Sc$_{2}$MgAl$_{3}$ intermetallic (space group P$\bar{3}$m1, no. 164), (10$\bar{1}$2)-oriented surface
functional: ML-r2SCAN
specific surface energy: 1.26 J/m²

CrB on SiGe(110)
functional: ML-r2SCAN with HSE06 band edges
remark: this method failed a lab check
electron injection barrier: 0.62 eV

cadmium zinc oxide CdZnO$_{2}$ (space group Pc, no. 7)
functional: ML-r2SCAN
optical dielectric constant: 5.62

PtSn$_{2}$Ga$_{2}$YLa$_{2}$ (space group Amm2, no. 38)
functional: ML-r2SCAN
unscreened plasma frequency: 2.87 eV

Zn$_{2}$As$_{2}$O$_{7}$ (space group C2/c, no. 15), neutral vacant zinc site (Va$_{Zn}$), Zn-rich
functional: ML-r2SCAN
energy of formation: 7.09 eV

V$_{6}$Rh$_{5}$Ir intermetallic (space group Cm, no. 8)
functional: ML-r2SCAN
ΔH$_{f}$: -0.45 eV per atom

zinc tin oxide Zn$_{2}$SnO$_{4}$ (space group Cmmm, no. 65), oxygen-site nitrogen (N$_{O}$)
functional: ML-r2SCAN with HSE06 band edges
remark: further charges may be stable
(0/-1) CTL above the VBM: 1.27 eV

yttrium zinc silicide YZnSi (space group I4$_{1}$md, no. 109), silicon diffusion via vacancies, path: the easiest
functional: ML-r2SCAN on a learned potential's paths
diffusion energy barrier: 1.29 eV

cubic LaRu$_{2}$(111) on hexagonal TiSe(10$\bar{1}$0)
functional: ML-r2SCAN+rVV10
remark: this method failed a lab check
ideal work of separation: 1.74 J/m²

hafnium titanium oxide Hf$_{7}$TiO$_{16}$ (space group P1, no. 1), oxygen-site boron (B$_{O}$), in the growth that favours it most
functional: ML-r2SCAN with HSE06 band edges
remark: further charges may be stable
defect formation energy at mid-gap: 1.85 eV

RuAl(110) on TaN-ended TaN(11−21) (ε-TaN structure)
functional: ML-r2SCAN+rVV10
remark: this method failed a lab check
ideal work of separation: 3.46 J/m²

Fm-3m CsF(110) on P42/mnm SnO2(100)
functional: ML-r2SCAN+rVV10 with HSE06 band edges
VBO (CsF relative to SnO$_{2}$): 0.37 eV